# Output of a DFT surrogate for possibly hypothetical materials

Calculations on 4H-SiC with an Al0.5Sr0.5O0.91N0.23 overlayer with ML-r²SCAN with hybrid band edges (remark: a learned potential made the glass; this method failed a lab check) yield an electron barrier height of 0.20 eV.
With ML-r²SCAN+rVV10, we obtain for TiSi2 (111) (C54 type) covered by Ga (010) (remark: this method failed a lab check) a separation work of 1.74 J m⁻².
With ML-r²SCAN+rVV10, we obtain for the (10-10) surface of YCl3 (space group P63/m) an E_vac − E_VBM of 8.32 eV.
With ML-r²SCAN, we obtain for Zr4AuAg3 (space group Imm2) a shear elastic modulus of 37.8 GPa.
Calculations on the Ge (100)–Ti2AlN interface with ML-r²SCAN with HSE06 band edges (remark: this method failed a lab check) yield an n-SBH of 0.47 eV.
With ML-r²SCAN+rVV10 with HSE06 band edges, we obtain for a cubic Li2S (110)/zinc-blende ZnTe (110) heterostructure a VBM of Li2S relative to ZnTe of -1.76 eV.
Calculations on a neutral Ti-site vacancy (V_{Ti}) in CaTi4ZnO10 (space group Cmcm) (Ti-rich chemical potentials) with ML-r²SCAN yield a formation energy of 13.10 eV.
With ML-r²SCAN+U, we obtain for EuVSi2O7 (space group C2) a B0 of 158 GPa.